Neural-network predictions for real and hypothetical materials (not first-principles results).

At the ML-r2SCAN with HSE06 band edges level, LaNi3 on Si(110), with segregated Sr (remark: this method failed a lab check) shows an n-type SBH of 0.47 eV.